Surrogate-model predictions

At the ML-predicted hybrid DFT (HSE06) level, a nearest-neighbor Ti<sub>Zr</sub>–C<sub>i</sub> pair in ordered Hf<sub>0.5</sub>Zr<sub>0.5</sub>O<sub>2</sub> (Pc) (ordered alloy structure) (remark: shallow levels aren't counted) shows a (0/-2) CTL below the CBM of 1.84 eV.
According to estimated hybrid DFT (HSE06), Ba on Zr's site next to Ge on Zr's site in monoclinic ZrO2 (P21/c) (remark: shallow levels aren't counted) has a (-2/-4) CTL above the VBM of 4.3 eV.
According to ML-hybrid DFT (HSE06), S on As's site next to Zr on B's site in cubic BAs (F-43m) has a complex binding energy ((S<sub>As</sub>-Zr<sub>B</sub>)<sup>0</sup> from S<sub>As</sub><sup>-1</sup> + Zr<sub>B</sub><sup>+1</sup>, positive means attraction) of 1.48 eV.
According to ML-predicted hybrid DFT (HSE06), a nearest-neighbor O<sub>C</sub>–Sc<sub>Si</sub> pair in 4H-SiC has a complex binding energy ((O<sub>C</sub>-Sc<sub>Si</sub>)<sup>-1</sup> from O<sub>C</sub><sup>0</sup> + Sc<sub>Si</sub><sup>-1</sup>, positive means attraction) of 1.57 eV.
At the ML-hybrid DFT (HSE06) level, Ge on B's site next to interstitial K in h-BN (P63/mmc) shows a complex binding energy ((Ge<sub>B</sub>-K<sub>i</sub>)<sup>+1</sup> from Ge<sub>B</sub><sup>0</sup> + K<sub>i</sub><sup>+1</sup>, positive means attraction) of 0.56 eV.
At the surrogate hybrid DFT (HSE06) level, a nearest-neighbor Al<sub>Hf</sub>–Li<sub>Hf</sub> pair in baddeleyite-type HfO<sub>2</sub> (remark: shallow levels aren't counted) shows a (+1/0) CTL above the VBM of 0.55 eV.
According to estimated hybrid DFT (HSE06), interstitial Cu next to interstitial F in MgO (Fm-3m) has a complex binding energy (E<sub>F</sub> at the VBM, positive means attraction) of -0.14 eV.
At the ML-estimated hybrid DFT (HSE06) level, a nearest-neighbor Cl<sub>As</sub>–N<sub>As</sub> pair in zinc-blende GaAs shows a complex binding energy ((Cl<sub>As</sub>-N<sub>As</sub>)<sup>+2</sup> from Cl<sub>As</sub><sup>+2</sup> + N<sub>As</sub><sup>0</sup>, positive means attraction) of 0.16 eV.